Neural-network predictions for real and hypothetical materials (not simulated directly):

[ML-r2SCAN+rVV10] C2/c Y2MoO6(100) on Fm-3m Cu(100), fit 2 (remark: this method failed a lab check): separation work = 1.19 J/m2